Within ML-r²SCAN, a-Ti78Co7Ge15 (remark: a learned potential made the glass) is found to have a mass density of 5.1 g cm⁻³.

a Be (0001)/zinc blende-type BAs (110) stack was studied in ML-r2SCAN+rVV10 with HSE06 band edges, where its n-type Schottky barrier equals 1.4 eV.

A (210)-oriented surface of ordered BeSe0.5S0.5 in P-42c, tetragonal (from the bulk band edges) was studied in ML-HSE06, where its valence band maximum below the vacuum level equals 6.6 eV.

Within ML-r²SCAN, platinum containing dissolved indium at 650 kelvin is found to have a GB segregation free energy of -0.2 eV.

Within ML-r2SCAN+rVV10, a (10-11)-oriented surface of ordered Mg0.5Cd0.5In2S4 in R3m, rhombohedral (from the bulk band edges) is found to have a valence band maximum below the vacuum level of 6.2 eV.

amorphous As80Al20 oxide was studied in ML-r²SCAN (remark: a learned potential made the glass), where its energy of formation equals -2.1 eV per atom.

Within ML-r2SCAN+rVV10, InAl2P3 (indium aluminum phosphide) in Cmc2_1, orthorhombic is found to have a shear modulus G of 44 GPa.

the VSe2–GaTe monolayer interface was studied in ML-r2SCAN+rVV10, where its unrelaxed interfacial cleavage energy equals 0.3 J m⁻².

Within ML-r²SCAN, Ca/Hf site exchange in Ca1 Hf1 O7 Si2 in C2, monoclinic (charge: 0) is found to have a total energy change on exchanging the positions of two nearby atoms of 1.9 eV.

cubic ZnGa2O4 (100)/rhombohedral AlF3 (10-14), fit 3 was studied in ML-r2SCAN+rVV10 with HSE06 band edges, where its valence-band edge of ZnGa2O4 above that of AlF3 equals 2.5 eV.

In0.125Al0.4375Ga0.4375P/GaAs0.4375P0.5625 on GaAs0.875P0.125(001) was studied in ML-HSE06+SOC (remark: this method failed a lab check), where its conduction-band edge of GaAs0.4375P0.5625 above that of In0.125Al0.4375Ga0.4375P equals 0.3 eV.

melt-quenched amorphous Ge23Si17Sb3Te57 was studied in ML-r2SCAN+rVV10 (remark: a learned potential made the glass), where its formation energy E_f equals 0.1 eV per atom.

Within ML-r²SCAN, a Nb3W/a-Al2O3 gate stack (remark: a learned potential made the glass; this method failed a lab check) is found to have an effective work function (EWF) of 3.9 eV.

Within ML-r²SCAN, a (20-1)-oriented surface of Mg2Ta8O15 (magnesium tantalum oxide) in C2/c, monoclinic is found to have a valence band maximum below the vacuum level of 3.8 eV.

Within ML-r2SCAN+rVV10 with HSE06 band edges, cubic SrZrO3 (110)/tetragonal AgGaS2 (110), fit 2 is found to have a valence-band edge of SrZrO3 above that of AgGaS2 of -1.8 eV.

Within ML-r²SCAN, the (10-10) surface of Ti2Nb2AlC3 in P63/mmc is found to have a workfunction of 4.0 eV.

Within ML-r2SCAN+rVV10, amorphous Y61Zr23Al16 oxide (remark: a learned potential made the glass) is found to have a Young's modulus E of 123 GPa.

The (10-11) surface of HfZrTa3Os5 in R3m was studied in ML-r²SCAN, where its E_surf equals 2.6 J m⁻².

Within ML-r²SCAN, O24 P6 Se1 Sr10 in P-3, trigonal (temp. 300 K) is found to have a phonon thermal conductivity of the isotopically pure crystal of 0.9 W/(m K).

Within ML-r2SCAN with HSE06 band edges, a Co dopant on a Sn site in MgSnN2 (magnesium tin nitride) in Pna2_1, orthorhombic (remark: further charges may be stable) is found to have an acceptor level (0/-) above Ev of 1.7 eV.

Within ML-r2SCAN+rVV10, a (0001)-oriented surface of K1 Sb2 Si4 in R-3m, rhombohedral is found to have an E_surf of 0.3 J m⁻².

intermetallic AgInGa4 in P4/mmm, tetragonal was studied in ML-r²SCAN, where its shear modulus G equals 12 GPa.

Within ML-r²SCAN, Al/Sn site exchange in intermetallic Dy2In3Al4Sn in P-4m2, tetragonal (charge: 0) is found to have a total energy change on exchanging the positions of two nearby atoms of -0.1 eV.

A C dopant on a N site in MgHfN2 (magnesium hafnium nitride) in I4_1/amd, tetragonal was studied in ML-HSE06 (remark: further charges may be stable), where its donor level (+/0) above Ev equals 0.2 eV.

V6Pd2Au7N3 in P-3m1 was studied in ML-r²SCAN, where its K0 equals 176 GPa.

Within ML-r2SCAN+rVV10 with HSE06 band edges, cubic NaCl (100)/orthorhombic Ba3P4 (100) is found to have a valence-band edge of NaCl above that of Ba3P4 of -3.9 eV.

a crystalline Ta3Lu/a-ZrO2 gate stack was studied in ML-r²SCAN (remark: a learned potential made the glass), where its work of separation with slabs frozen at the interface geometry equals 4.2 J m⁻².

a tetragonal Ti3Ge (110)/tetragonal ZrO2 (001) stack, fit 3 was studied in ML-r2SCAN+rVV10 (remark: this method failed a lab check), where its work of separation equals 2.6 J m⁻².

Within ML-r2SCAN+rVV10, Cu1 Ge3 P2 Te2 in Fmm2, orthorhombic is found to have an E_f of 0.0 eV per atom.

cubic antiperovskite Ca3PN (110)/cubic SrZrO3 (110) was studied in ML-r2SCAN+rVV10 with HSE06 band edges, where its valence-band edge of Ca3PN above that of SrZrO3 equals 3.9 eV.

Within ML-r2SCAN+U, Fe7 H5 In1 Mo1 O16 in P2_1, monoclinic is found to have an estimated bandgap energy of 1.0 eV.

A dilute Se solute in C in P63/mmc was studied in ML-r2SCAN+rVV10, where its solution energy E_sol (elemental solute reference) equals 6.0 eV.